Formula  Space group  System  Functional  Remark  Result
Mg5Zn4Pt3Rh3  Pmn21  -  ML-r2SCAN  -  intraband plasma energy at the r2SCAN level 4.22 eV
Im-3m Nb(110) on R32 Ni3Se2(10-11)  -  -  ML-r2SCAN+rVV10  this method failed a lab check  work of separation 3.02 J/m²
melt-quenched amorphous Al26.5Mg7Lu5.4La2.5O58.6  -  -  ML-r2SCAN+rVV10  a learned potential made the glass  formation energy relative to the pure elements -3.30 eV/atom
interface of In0.125Al0.4375Ga0.4375P with Al0.375Ga0.625As0.75P0.25 grown on GaP(001)  -  -  ML-HSE06 with spin–orbit coupling  this method failed a lab check  ΔEc (second layer relative to the first layer) 0.09 eV
Ca2MgWO6  P21/c  -  ML-HSE06  -  estimated band gap 4.84 eV
Mg(H3)2  P21/c  vacancy on the H sublattice (V_H)  ML-r2SCAN+rVV10 with HSE06 band edges  further charges may be stable  acceptor ionization energy (0/-) 4.08 eV
Y2Al5Ga5Pt2  Amm2  -  ML-r2SCAN  -  ωp 3.90 eV
monolayer antimonene on Ru(11-20)  -  -  ML-r2SCAN+rVV10  -  work of separation without relaxation 4.67 J/m²
SrCaIn4Bi2Sb2  Fm-3m  -  ML-r2SCAN+rVV10  -  bulk modulus K 41.8 GPa
Sr contact on CdZnTe2 (001)  -  -  ML-r2SCAN  -  interfacial energy per unit area (γ_int) -3.88 J/m²
KNb0.75Sb0.25O3/KNbO3 on K0.5Ag0.5NbO3(001)  -  -  an ML model of a dielectric-dependent hybrid with spin–orbit coupling  this method failed a lab check  ΔEv (first layer relative to the second layer) -0.24 eV
interface of β-(Al0.375Ga0.625)2O3 with β-AlIn0.5Ga0.5O3 grown on β-Al0.25In0.25Ga1.5O3(−201)  -  -  an ML model of a dielectric-dependent hybrid with spin–orbit coupling  this method failed a lab check  ΔEv (first layer relative to the second layer) -0.25 eV